Machine-learning estimates.

1. CuLaSrTe$_{2}$S [Cmcm]: ML-r2SCAN+rVV10 average electron effective mass 0.52 m_0
2. MgCuO3 [R-3]: ML-DFT-r2SCAN Tr(κ$_{L}$)/3 of the isotopically pure material at room temperature (BTE, r2SCAN functional) 13.2 W m-1 K-1
3. Se$_{67}$As$_{19}$Ta$_{14}$ glass: ML-r2SCAN+rVV10 (remark: a learned potential made the glass) modulus of elasticity in tension 20.0 GPa
4. CdP$_{2}$(100) contacted by ScAs(100): ML-r2SCAN+rVV10 with HSE06 band edges (remark: this method failed a lab check) n-type barrier height 1.32 eV
5. Ga$_{2}$RaSiSe$_{6}$ [P1]: ML-DFT-HSE06 estimated VBM–CBM gap 3.13 eV
6. C9H10NaAsO3 [P21]: ML-r2SCAN+rVV10 effective hole mass 7.0 m_0
7. Al$_{4}$LaSi$_{3}$ [P$\bar{1}$]: ML-DFT-r2SCAN plasma frequency ω$_{p}$ 4.32 eV
8. Ca8Ta16O31 [Cm], (010) surface, from the bulk band edges: ML-DFT-HSE06 ionisation energy 3.40 eV
9. InSiO$_{4}$ [P4mm], In vacancy migration, ion charge: 3, path: the easiest: ML-HSE06 on a learned potential's paths activation energy for migration 1.78 eV
10. Ba0.5Pb0.5Ti0.5Ge0.5O3/PbTiO3 on SrTiO3(001): an ML model of a dielectric-dependent hybrid + SOC (remark: this method failed a lab check) VBO (Ba$_{0.5}$Pb$_{0.5}$Ti$_{0.5}$Ge$_{0.5}$O$_{3}$ relative to PbTiO$_{3}$) -0.46 eV
11. Bi3Mn4InO14 [R32]: ML-r2SCAN+U average electron effective mass 1.22 m_0
12. Ag(110) contact to 1L MoSi$_{2}$N$_{4}$: ML-r2SCAN+rVV10 with HSE06 band edges (remark: this method failed a lab check) n-type barrier height 0.03 eV
13. Co with Mg in solid solution (600 K): ML-DFT-r2SCAN ΔG$_{seg}$ at grain boundaries -0.53 eV
14. CaB$_{2}$C$_{2}$ [I4/mcm], Rh dopant on a B site, in the growth limit that most favours this defect: ML-r2SCAN with HSE06 band edges (remark: further charges may be stable) defect formation energy at mid-gap 3.59 eV
15. Cd2Os2Zn [Immm]: ML-DFT-r2SCAN modulus of rigidity 52 GPa
16. β-AlGaO$_{3}$/β-AlIn$_{0.25}$Ga$_{0.75}$O$_{3}$ interface on β-Al$_{0.75}$Ga$_{1.25}$O$_{3}$(001): an ML model of a dielectric-dependent hybrid + SOC (remark: this method failed a lab check) CBO (β-AlIn$_{0.25}$Ga$_{0.75}$O$_{3}$ relative to β-AlGaO$_{3}$) -0.44 eV
17. FeIn$_{8}$Sb$_{7}$F$_{48}$ [P1]: ML-DFT-r2SCAN incompressibility 16.7 GPa
18. Au$_{5}$Cu$_{4}$Cd$_{3}$Zn$_{3}$Ba$_{3}$ [C2/m]: ML-DFT-r2SCAN electrical resistivity at 300 K 34.4 μΩ-cm
19. Ge$_{2}$NbO$_{6}$ [R$\bar{3}$], Ge-on-Nb antisite: ML-DFT-HSE06 (remark: further charges may be stable) ε(0/-) − E$_{v}$ 0.87 eV
20. amorphous As54S46: ML-r2SCAN+D3 (remark: a learned potential made the glass) formation energy -0.01 eV per atom
21. Ga$_{4}$Hf$_{3}$Si$_{3}$Sb$_{2}$ [P$\bar{3}$1m]: ML-DFT-r2SCAN formation energy -0.33 eV per atom
22. Pt$_{2}$RuP$_{6}$ [P$\bar{3}$1m], Ru–P exchange defect, charge: 0: ML-DFT-r2SCAN swap energy ΔE$_{swap}$ for two nearby atoms 3.67 eV
23. WS$_{2}$ (tungsten(IV) sulfide) [P6$_{3}$/mmc], Ta dopant on a W site: an ML model of the study of a defect (r2SCAN+rVV10, against HSE06's band edges, with one trapped carrier's self-interaction removed) (remark: further charges may be stable) defect formation energy (DFE) with E$_{F}$ at the center of the band gap, under defect-favoring growth conditions -0.60 eV
24. amorphous Ti0.6Ca0.4O1.37N0.15 on GaN: ML-r2SCAN with hybrid band edges (remark: a learned potential made the glass; this method failed a lab check) CBO (Ti$_{0.6}$Ca$_{0.4}$O$_{1.37}$N$_{0.15}$ relative to GaN) 1.10 eV
25. In$_{15}$Sc$_{3}$AmRb$_{3}$S$_{15}$ [P2$_{1}$/m]: ML-r2SCAN+rVV10 estimated VBM–CBM gap 0.00 eV
26. SrCrO$_{4}$ (strontium chromate(VI)) [I4$_{1}$/amd], (110) slab, from the bulk band edges: ML-DFT-r2SCAN ionisation energy 7.72 eV
27. Co2Au5Zn [I4/mmm]: ML-DFT-r2SCAN plasma frequency ω$_{p}$ 4.75 eV
28. CaCl$_{2}$·H$_{2}$O [Pnma]: ML-DFT-r2SCAN clamped-ion dielectric permittivity ε(∞) 2.77
29. VSr$_{2}$I$_{6}$ [P2$_{1}$/c]: ML-r2SCAN+U+rVV10 effective hole mass 10.7 m_0
30. Sc$_{5}$Si$_{3}$C [P6$_{3}$/mcm], (11$\bar{2}$0) slab: ML-DFT-r2SCAN workfunction 4.39 eV
31. CdMg$_{3}$Te$_{4}$ [I$\bar{4}$2m], for T = 300 K: ML-r2SCAN+rVV10 isotopically pure κ$_{ph}$ 6.2 W m-1 K-1
32. Rh$_{6}$WNb$_{2}$ [C2/m]: ML-r2SCAN+rVV10 plasma frequency ω$_{p}$ 3.90 eV